1. tetragonal HoNi2Au2C (I4/mmm, No. 139): ML-r2SCAN meta-GGA bulk modulus B_0 161 GPa
2. BaHf0.25Sn0.75O3/La0.5Bi0.5YO3 heterojunction (substrate: BaSnO3(001)): an ML model of a dielectric-dependent hybrid with spin–orbit coupling (remark: this method failed a lab check) conduction band offset of the second layer with respect to the first layer 1.18 eV
3. K2Na2In2BiSb3 (Cmcm): ML-r²SCAN+rVV10 bulk modulus B_0 23.4 GPa
4. (0001) hexagonal CuAl3O5 surface (P63/mmc, No. 194), from the bulk band edges: ML-HSE06 hybrid DFT ionisation energy 5.37 eV
5. triclinic RbAgBe2F6 (P-1, No. 2): ML-r2SCAN meta-GGA hole effective mass m_h* 23.2 m_0
6. GeNb3O3Br8F (P1): ML-r2SCAN meta-GGA CBM effective mass 4.1 m_0
7. orthorhombic Y6Ni2Bi (Immm, No. 71), paired Bi-on-Ni and Ni-on-Bi antisites, charge: 0: ML-r2SCAN meta-GGA ΔE for site exchange of a nearby atom pair 1.65 eV
8. tetragonal Ag (I4/mmm, No. 139), dilute Hf dopant: ML-r2SCAN meta-GGA heat of solution ΔH_sol from the pure element 0.52 eV
9. (011) orthorhombic Ti3B surface (Cmcm, No. 63): ML-r2SCAN meta-GGA work function φ 3.89 eV
10. amorphous As46Te16Se38 (at.%): ML-r²SCAN+D3 (remark: a learned potential made the glass) E_form 0.04 eV atom⁻¹
11. cubic Sr2CoTaO6 (Fm-3m, No. 225), H interstitial (H_{i}): ML-HSE06 hybrid DFT (remark: further charges may be stable) (+1/0) thermodynamic transition level above the valence band edge 2.71 eV
12. β-Al1.5Ga0.5O3/β-Al0.75In0.25GaO3 on β-Al0.75Ga1.25O3(−201): an ML model of a dielectric-dependent hybrid with spin–orbit coupling (remark: this method failed a lab check) valence band offset of the first layer with respect to the second layer -0.49 eV